However they are worded, all statements below give machine-learned estimates of the named method's results, not calculations or measurements. Some random noise has been added.

We report the surrogate r2SCAN bulk-to-interface transfer energy (dopant energy at the best interface site minus that in the semiconductor) for an interstitial vanadium atom sitting between the VPt2 film and the Si(110) surface (remark: an idealized interface) as -1.96 eV.
With surrogate HSE06, the pairwise binding energy for the Re_Si substitutional defect next to interstitial Au in SiGe, ordered as zinc blende (the real alloy is random) (remark: all defects neutral) is 0.97 eV.
Density functional theory with surrogate HSE06 puts the binding energy for the Co_Si substitutional defect with substitutional C on the Ge site as its nearest neighbour in SiGe (remark: all defects neutral) at 0.9 eV.
Going by surrogate r2SCAN, the best-site segregation energy for interstitial Ti at the Si(111) face beneath a layer of Pd (remark: an idealized interface) should be -1.53 eV.
As for one N atom in place of a host Si atom located at the Si(111)/ZrCu5 boundary (remark: an idealized interface), the best-site segregation energy with surrogate r2SCAN comes out at about -2.7 eV.
According to surrogate r2SCAN+rVV10, the relaxed work of adhesion for pseudobrookite-type Ta3N5(110) covered first with 4.4 atoms/nm² of C and then with Ag(111) (remark: this method failed its lab check) equals 1.3 J/m2.
The surrogate r2SCAN+rVV10 functional places the work of separation (relaxed separated slabs minus the joined interface, per unit area, with the impurity on its preferred side) for the interface between Pt(111) and Ni2B(101) (CuAl2 structure) containing O at 0.93 monolayer coverage (remark: this method has passed no lab check, and failed one on pairs that react) at about 0.35 J/m².
Checked the surrogate HSE06 defect-pair binding energy for Ge (Fd-3m) with Y on the Ge sublattice sitting right next to a monovacancy (remark: all defects neutral) and got 2.9 eV.
Using surrogate r2SCAN, we find that the relaxed work of separation (cost per unit area of detaching the film, with the impurity on the more favourable face) for aluminium diboride-type MgB2(10-11) coated with Cu(111), with a sheet density of 1.2e15 H atoms per cm² at the boundary (remark: not checked against measurements) is 0.7 J/m2.
As for Pt(111) on Ga-ended Ti2GaC(0001) (211 MAX structure) with O at 12.3 atoms per nm² where the two meet (remark: this method has passed no lab check, and failed one on pairs that react), the relaxed work of separation with surrogate r2SCAN+rVV10 comes out at 0.9 J/m².
At the surrogate r2SCAN+rVV10 level, the work of separation (relaxed, with the impurity staying on whichever surface gives the lower energy) for a layer of Cu(001) on a substrate of shcherbinaite-type V2O5(001) with B at an areal density of 3.3 nm^-2 sandwiched between them (remark: this method failed a lab check: a work of adhesion's change between two substrates) is 1.1 J/m².
For an interface holding C at a dose of 6.5e14 cm^-2 between Cu(111) and Ti-ended Ti2SC(0001) (211 MAX structure) (remark: this method has passed no lab check, and failed one on pairs that react), surrogate r2SCAN+rVV10 gives the interfacial work of separation as 3.20 J/m2.
For reference, the surrogate HSE06 pair binding strength (energy by which the neutral pair lies below its separate neutral constituents) for germanium with an extra Cr atom between lattice sites sitting right next to the Zr_i defect is about 1.2 eV.
If you need the capture energy (drop in energy on adding one neutral interstitial to the neutral cluster) for a single Ta interstitial trapped by the vacancy-dopant cluster Sb4V in silicon, surrogate HSE06 gives 1.4 eV.
For the pair binding strength (energy by which the neutral pair lies below its separate neutral constituents) for the product of a single S interstitial falling into a vacancy on the La sublattice in rhombohedral LaAlO3, the surrogate HSE06 value is 4.9 eV.
The short answer is that the surrogate HSE06 pair binding energy (energy of the isolated neutral defects minus that of the neutral pair) for a defect pair in Ge with a single N atom replacing Ge next to an extra H atom between lattice sites is 2.58 eV.
